# Estimates from a network trained on simulations (not first-principles results)

1. hexagonal BeO(0001)B/tetragonal Ba3TiS5(001): ML-r2SCAN+rVV10 with HSE06 band edges valence-band offset (BeO minus Ba3TiS5) -3.96 eV
2. rhombohedral CuAlO2(01-12)/hexagonal InN(11-20): ML-r2SCAN+rVV10 with HSE06 band edges valence-band offset (CuAlO2 minus InN) 0.13 eV
3. cubic InSb(100)/rhombohedral BaGeF6(11-20): ML-r2SCAN+rVV10 with HSE06 band edges valence-band offset (InSb minus BaGeF6) 6.50 eV
4. I-4 Cu2ZnSnS4(100) on I-42d CuBSe2(110): ML-r2SCAN+rVV10 with HSE06 band edges valence-band offset (Cu2ZnSnS4 minus CuBSe2) -0.24 eV
5. I-42d ZnSiAs2(100) on I-42d AgGaSe2(103): ML-r2SCAN+rVV10 with HSE06 band edges valence-band offset (ZnSiAs2 minus AgGaSe2) 0.44 eV
6. rock-salt MgO(100)/rhombohedral RbLuS2(10-14): ML-r2SCAN+rVV10 with HSE06 band edges valence-band offset (MgO minus RbLuS2) -1.45 eV
7. tetragonal BaTe2(112)/rhombohedral KLuS2(0001), fit 2: ML-r2SCAN+rVV10 with HSE06 band edges valence-band offset (BaTe2 minus KLuS2) -0.14 eV
8. monoclinic Nb2O5(001)/columbite MgNb2O6(010): ML-r2SCAN+rVV10 with HSE06 band edges valence-band offset (Nb2O5 minus MgNb2O6) 0.40 eV
9. cubic BaF2(111)/cubic Ca3BiN(110): ML-r2SCAN+rVV10 with HSE06 band edges valence-band offset (BaF2 minus Ca3BiN) -7.25 eV
10. cubic SrF2(110)/monoclinic MnPS3(001), fit 2: ML-r2SCAN+rVV10 with HSE06 band edges valence-band offset (SrF2 minus MnPS3) -1.95 eV
11. scheelite-type CaZnF4(001)/tetragonal SnO2(110): ML-r2SCAN+rVV10 with HSE06 band edges valence-band offset (CaZnF4 minus SnO2) -2.06 eV
12. cubic Cs2PbCl6(111)/half-Heusler HoAuSn(110): ML-r2SCAN+rVV10 with HSE06 band edges (remark: 4f levels left out) valence-band offset (Cs2PbCl6 minus HoAuSn) -2.65 eV
13. tetragonal Ba2ZrO4(001)/hexagonal CdSe(10-10): ML-r2SCAN+rVV10 with HSE06 band edges valence-band offset (Ba2ZrO4 minus CdSe) -1.07 eV
14. orthorhombic SiSe2(110)/orthorhombic PdS2(001): ML-r2SCAN+rVV10 with HSE06 band edges valence-band offset (SiSe2 minus PdS2) -1.08 eV
15. orthorhombic BaPdS2(010)/orthorhombic InGaN2(010) [wurtzite (10-10)]: ML-r2SCAN+rVV10 with HSE06 band edges valence-band offset (BaPdS2 minus InGaN2) 0.09 eV
16. cubic SrF2(111)/fergusonite PrNbO4(22-1): ML-r2SCAN+rVV10 with HSE06 band edges (remark: 4f levels left out) valence-band offset (SrF2 minus PrNbO4) -2.45 eV
17. orthorhombic SrGd2O4(001)/cubic CoO(100): ML-r2SCAN+rVV10 with HSE06 band edges (remark: 4f levels left out) valence-band offset (SrGd2O4 minus CoO) -1.44 eV
18. P63/mmc TlInS2(0001) on F-43m YNiSb(110): ML-r2SCAN+rVV10 with HSE06 band edges valence-band offset (TlInS2 minus YNiSb) -0.81 eV
19. Pnma CaTiO3(100) on R-3m MgB9N(01-15): ML-r2SCAN+rVV10 with HSE06 band edges valence-band offset (CaTiO3 minus MgB9N) -2.71 eV
20. cubic GaSb(110)/cubic BaSnO3(110): ML-r2SCAN+rVV10 with HSE06 band edges valence-band offset (GaSb minus BaSnO3) 3.16 eV
21. orthorhombic SrBi2Ta2O9(100)/monoclinic ZrSe3(001): ML-r2SCAN+rVV10 with HSE06 band edges valence-band offset (SrBi2Ta2O9 minus ZrSe3) -2.18 eV
22. rock-salt KI(110)/cubic Tl2PtCl6(100): ML-r2SCAN+rVV10 with HSE06 band edges valence-band offset (KI minus Tl2PtCl6) 0.79 eV
23. orthorhombic CaSO4(010)/cubic SrZrO3(100): ML-r2SCAN+rVV10 with HSE06 band edges valence-band offset (CaSO4 minus SrZrO3) -2.10 eV
24. orthorhombic ZnGeN2(010)/cubic GaAs(110): ML-r2SCAN+rVV10 with HSE06 band edges valence-band offset (ZnGeN2 minus GaAs) -1.61 eV
25. cubic PtP2(100)/cubic CeO2(110): ML-r2SCAN+rVV10 with HSE06 band edges valence-band offset (PtP2 minus CeO2) 2.25 eV
26. tetragonal ZrO2(001)/tetragonal CuInSe2(101): ML-r2SCAN+rVV10 with HSE06 band edges valence-band offset (ZrO2 minus CuInSe2) -3.51 eV
27. trigonal ZrS2(0001)/monoclinic TaON(11-1): ML-r2SCAN+rVV10 with HSE06 band edges valence-band offset (ZrS2 minus TaON) 0.19 eV
28. tetragonal Zr3GeO8(001)/cubic SrTiO3(100): ML-r2SCAN+rVV10 with HSE06 band edges valence-band offset (Zr3GeO8 minus SrTiO3) -0.96 eV
29. orthorhombic NaAlF4(010)/orthorhombic SrZnF4(010): ML-r2SCAN+rVV10 with HSE06 band edges valence-band offset (NaAlF4 minus SrZnF4) -0.65 eV
30. trigonal SiO2(01-11)/tetragonal Zr3GeO8(001): ML-r2SCAN+rVV10 with HSE06 band edges valence-band offset (SiO2 minus Zr3GeO8) -0.37 eV
31. orthorhombic CaNb2O4(100)/cubic CdS(110): ML-r2SCAN+rVV10 with HSE06 band edges valence-band offset (CaNb2O4 minus CdS) 1.94 eV
32. tetragonal AlGaAs2(112) [zincblende (110)]/cubic BaSnO3(100), fit 2: ML-r2SCAN+rVV10 with HSE06 band edges valence-band offset (AlGaAs2 minus BaSnO3) 2.46 eV